# Output of a DFT surrogate for possibly hypothetical materials (not simulated directly)

| compound | space group | case | functional | remark | result |
|---|---|---|---|---|---|
| F-43m ErAuSn(100) on Fm-3m SrSe(100), fit 2 | - | - | ML-r²SCAN+rVV10 | this method failed a lab check | separation work 0.82 J m⁻² |
| cubic Sc3YN(210) | #221 | - | ML-r²SCAN | - | γ_surf 1.44 J m⁻² |
| Zr2Al | P63/mmc | neutral Al vacancy, Al-rich | ML-r²SCAN+rVV10 | - | energy of formation 3.42 eV |
| monoclinic Na2SnSi3As6 | #5 | temperature: 300 | ML-r²SCAN | - | average lattice thermal conductivity κL at 300 K without isotope scattering (Boltzmann transport equation, r2SCAN) 0.83 W m⁻¹ K⁻¹ |
| TaV7 | F-43m | - | ML-r²SCAN+rVV10 | - | bulk modulus B 177 GPa |
| non-crystalline Ag0.77Sb0.18Si0.05 | - | - | ML-r²SCAN with HSE06's shift | a learned potential made the glass; this method failed a lab check | predicted Eg (Tauc) 1.68 eV |
| silicon strontium lanthanum oxynitride glass (Si0.64Sr0.21La0.15O1.005N0.473) | - | - | ML-r²SCAN with HSE06's shift | a learned potential made the glass; this method failed a lab check | predicted Eg (Tauc) 4.85 eV |
| Br in hcp Co at 650 K | - | - | ML-r²SCAN | - | grain-boundary segregation free energy ΔG_seg -1.10 eV |
| monoclinic La2Co2Sn2C(001) | #12 | - | ML-r²SCAN | - | E_vac − EF 3.01 eV |
| orthorhombic Sr3Mg(010) | #62 | - | ML-RPBE | - | RPBE ΔE_ads(*N) -1.13 eV |
| bilayer Nb2SiTe4 | - | - | ML-r²SCAN+rVV10 | this method failed a lab check | interfacial work of separation 0.327 J m⁻² |
| SiH glass (atomic ratio Si:H = 59:41, 1.760 g/cc) | - | - | ML-r²SCAN+rVV10 | a learned potential made the glass | formation energy per atom (E_form) 0.18 eV atom⁻¹ |
| Ba2Cu2NpS5 | C2/m | Ba vacancy, in the growth that favours it most | ML-r²SCAN+rVV10 with HSE06 band edges | further charges may be stable | formation energy for EF in the middle of the band gap 1.01 eV |
| ErAu2/Si(100) interface, with Al segregated at the interface | - | - | ML-r²SCAN | - | γ_int 0.74 J m⁻² |
| Zn2Ni3O8 | P-4m2 | (100) surface, from the bulk band edges | ML-HSE06 | - | valence band maximum below the vacuum level 7.82 eV |
| ScAl3(111)/SrTiO3(110) stack | - | - | ML-r²SCAN+rVV10 with HSE06 band edges | this method failed a lab check | φBn 0.09 eV |
| Ge0.875Sn0.125/Si0.9375Ge0.0625 on Si0.9375Sn0.0625(001) | - | - | ML-HSE06 with spin–orbit coupling | this method failed a lab check | ΔEc (second layer relative to the first layer) -0.43 eV |
| hexagonal V4InSnC2(0001) | #187 | - | ML-RPBE | - | adsorption energy of CO calculated with the RPBE functional -2.10 eV |
| trigonal K3GdAs2(01-13) | #164 | - | ML-r²SCAN | - | γ_surf 0.34 J m⁻² |
| β-AlIn0.25Ga0.75O3/β-Ga2O3 on β-In0.25Ga1.75O3(010) | - | - | an ML model of a dielectric-dependent hybrid with spin–orbit coupling | this method failed a lab check | ΔEc (second layer relative to the first layer) -0.63 eV |
| film of a-Mg0.8Ga0.2O1.1 on 4H-SiC | - | - | ML-r²SCAN with hybrid band edges | a learned potential made the glass; this method failed a lab check | electron injection barrier -0.40 eV |
| ZrS3 monolayer supported on Nb2CS2 | - | - | ML-r²SCAN+rVV10 | - | ideal work of separation (unrelaxed) 0.29 J m⁻² |
| body-centered cubic Sr | - | dilute Mg dopant | ML-r²SCAN | - | dissolution energy from the elemental solute 0.44 eV |
| monoclinic Ti2Ir2BiAs | #6 | O on the As site (O_As) | ML-HSE06 | further charges may be stable | (+/0) level relative to the valence band maximum 0.13 eV |
| Mg0.46Lu0.38Al0.16Ox glass | - | - | ML-r²SCAN+rVV10 | a learned potential made the glass | Young's modulus E 124 GPa |
| NbPt2/Si(100) interface, with Pt segregated at the interface | - | - | ML-r²SCAN | - | γ_int -0.14 J m⁻² |
| a-SiO2/Ba3Ti interface | - | - | ML-r²SCAN | a learned potential made the glass; this method failed a lab check | WF_eff 2.82 eV |
| interface of In0.1875Al0.8125As0.375Sb0.625 with InAs, pseudomorphic on InP(001) | - | - | ML-HSE06 with spin–orbit coupling | this method failed a lab check | ΔEc (second layer relative to the first layer) -1.13 eV |
| hexagonal CdS(10-10) on hexagonal MoS2(0001) | - | - | ML-r²SCAN+rVV10 | this method failed a lab check | separation work 0.29 J m⁻² |
| CaRu2O6 | P-31m | - | ML-r²SCAN | - | predicted Eg 1.04 eV |
| MnScTlF6 | P312 | - | ML-r²SCAN+U | - | predicted Eg 4.36 eV |
| monoclinic CH3CoNa3N7P2 | #11 | - | ML-r²SCAN+rVV10 and HSE06 | - | high-frequency dielectric constant 3.28 |